Machine-learning estimates, not calculations

Calculations on rhombohedral PtCoO₂(011̄2) covered by orthorhombic NiGe(101) with ML-predicted r2SCAN+rVV10 yield a work of interfacial separation of 2.33 J/m^2.

Calculations on cubic YbHg(111) covered by orthorhombic MoP₂(111) with ML-predicted r2SCAN+rVV10 yield a work of interfacial separation of 2.04 J/m^2.

Calculations on cubic K₂O(111) covered by orthorhombic Au₂O₃(100) with ML-predicted r2SCAN+rVV10 yield a work of interfacial separation of 1.58 J/m^2.

With ML-predicted r2SCAN+rVV10, we obtain for tetragonal Cu₂ZnGeS₄(103) covered by cubic Cu₃Au(111) (remark: this method failed a lab check: work of separation) a work of interfacial separation of 1.28 J/m^2.

Calculations on cubic YMg(100) covered by cubic Cr(100) with ML-predicted r2SCAN+rVV10 yield a work of interfacial separation of 2.22 J/m^2.

With ML-predicted r2SCAN+rVV10, we obtain for trigonal CaZn₂P₂(0001) covered by hexagonal Ti₂GaC(0001) (remark: this method failed a lab check: work of separation) a work of interfacial separation of 2.9 J/m^2.

Calculations on P4/mbm YB4(001) on P63/m Nb3Se4(10-10) with ML-predicted r2SCAN+rVV10 yield a work of interfacial separation of 2.07 J/m^2.

Calculations on Co(0001)/Ti-ended Ti₃SiC₂(0001) with ML-predicted r2SCAN+rVV10 (remark: this method has passed no lab check, and failed one on pairs that react) yield a work of separation (WoS) of 4.85 J/m^2.

With ML-predicted r2SCAN+rVV10, we obtain for F-43m BeSe(100) on Pna21 ZnSiN2(010) a work of interfacial separation of 2.15 J/m^2.

With ML-predicted r2SCAN+rVV10, we obtain for monoclinic NbTe₂(201̄) covered by orthorhombic BaPd(010) a work of interfacial separation of 1.1 J/m^2.

With ML-predicted r2SCAN+rVV10, we obtain for Pnma FeB(210) on Pm-3m BaNbO3(100) a work of interfacial separation of 2.49 J/m^2.

Calculations on cubic HoNiSb(110) covered by monoclinic Ni₅Ge₃(100) with ML-predicted r2SCAN+rVV10 (remark: this method failed a lab check: work of separation) yield a work of interfacial separation of 2.56 J/m^2.

With ML-predicted r2SCAN+rVV10, we obtain for orthorhombic Ti₉Se₂(010) covered by hexagonal Re(0001) a work of interfacial separation of 3.19 J/m^2.

Calculations on F-43m ScNiSb(100) on I-42d CdSnAs2(100) with ML-predicted r2SCAN+rVV10 yield a work of interfacial separation of 1.26 J/m^2.

Calculations on Pm-3n Mo3Ge(110) on P63/mmc Lu(10-11) with ML-predicted r2SCAN+rVV10 yield a work of interfacial separation of 3.84 J/m^2.

With ML-predicted r2SCAN+rVV10, we obtain for Al(001)/Ta-ended tungsten carbide-type TaN(0001) (remark: this method has passed no lab check, and failed one on pairs that react) a work of separation (WoS) of 4.51 J/m^2.

With ML-predicted r2SCAN+rVV10, we obtain for Cmcm FeAl6(111) on Fm-3m KI(100) (remark: this method failed a lab check: work of separation) a work of interfacial separation of 0.33 J/m^2.

Calculations on hexagonal K₃Bi(0001) covered by cubic Nb₃Te(110) with ML-predicted r2SCAN+rVV10 (remark: this method failed a lab check: work of separation) yield a work of interfacial separation of 0.94 J/m^2.

With ML-predicted r2SCAN+rVV10, we obtain for cubic Ca(100) covered by cubic TiIr₃(100) a work of interfacial separation of 3.23 J/m^2.

Calculations on HfO₂(100) [Pca2₁] covered by rhombohedral Ge₄As₂Te₇(0001) with ML-predicted r2SCAN+rVV10 yield a work of interfacial separation of 0.41 J/m^2.

Calculations on orthorhombic MoGe₂(001) covered by hexagonal Ru(0001) with ML-predicted r2SCAN+rVV10 yield a work of interfacial separation of 4.23 J/m^2.

With ML-predicted r2SCAN+rVV10, we obtain for TiAl(101) on Si3N4(10−10) (α-silicon nitride structure) (remark: this method failed its lab check) a work of separation (WoS) of 2.98 J/m^2.

With ML-predicted r2SCAN+rVV10, we obtain for Zr(0001)/corundum-type Al₂O₃(011̄2) (remark: this method failed a lab check: a work of adhesion's change between two substrates) a work of separation (WoS) of 2.15 J/m^2.

Calculations on trigonal La₂O₃(011̄1) covered by trigonal Pr₂O₃(0001) with ML-predicted r2SCAN+rVV10 yield a work of interfacial separation of 1.58 J/m^2.